Learned estimates of DFT results for real and hypothetical materials (not calculations)

Calculations on a neutral vanadium vacancy defect in SrVO3F (No. 6) (V-rich) with ML-r2SCAN meta-GGA yield an E_f of 11.97 eV. Calculations on a neutral S vacancy defect in LiHf2S4 (No. 227) (S-rich) with ML-r2SCAN+D4 yield an E_f of 4.40 eV. With an ML model of a dielectric-dependent hybrid+SOC, we obtain for K0.5Ag0.5NbO3/BaSnO3 on GdScO3(001) (remark: this method failed a lab check) a barrier height for electrons going from K0.5Ag0.5NbO3 to BaSnO3 of 0.11 eV. Calculations on ScWS4 (No. 157) with ML-r2SCAN meta-GGA yield a mh* of 1.59 m_e. With ML-r2SCAN meta-GGA, we obtain for the HfO2–FeW interface (remark: a learned potential made the glass) a work of separation W_sep without relaxation of 2.93 J/m^2. With ML-r2SCAN+rVV10 with HSE06 band edges, we obtain for monolayer GaTe on Ni(111) (remark: this method failed a lab check) a Schottky barrier to the conduction band of 0.70 eV. Calculations on Tm2BSe2S2 (No. 1) (at 300 K) with ML-r2SCAN+rVV10 yield an isotopically pure lattice thermal conductivity of 2.41 W m⁻¹ K⁻¹. With ML-HSE06 hybrid DFT, we obtain for AgInTiS4 (P21/c) a predicted band gap Eg of 1.25 eV. With ML-r2SCAN+rVV10 with HSE06 band edges, we obtain for rhombohedral Ba3As2O8(01-12) grown on tetragonal CuBSe2(103) a barrier height for holes going from Ba3As2O8 to CuBSe2 of -3.06 eV. Calculations on a film of fcc Cu(110) on monoclinic BiSe2(100) with ML-r2SCAN+rVV10 (remark: this method failed a lab check) yield a work of interfacial separation of 1.89 J/m^2. Calculations on a cubic MgAu(111) contact on cubic KNiF3(110) with ML-r2SCAN+rVV10 with HSE06 band edges (remark: this method failed a lab check) yield a Schottky barrier to the conduction band of 1.88 eV. With ML-r2SCAN+rVV10, we obtain for a PdBi2 contact to antimonene monolayer an ideal work of separation (unrelaxed) of 0.35 J/m^2. Calculations on a film of trigonal PtSe2(0001) on tetragonal BaSe3(001) with ML-r2SCAN+rVV10 (remark: this method failed a lab check) yield a work of interfacial separation of 0.23 J/m^2. With ML-r2SCAN+rVV10, we obtain for the (101) facet of AuSn3As (No. 12) a work function Φ of 4.41 eV. Calculations on Cu(111) on YF3(010) (β-YF3 type) with ML-r2SCAN+rVV10 with HSE06 band edges yield a Schottky barrier to the conduction band of 3.97 eV. With ML-r2SCAN meta-GGA, we obtain for W2CuTi7 (No. 99) an elastic shear modulus of 53 GPa.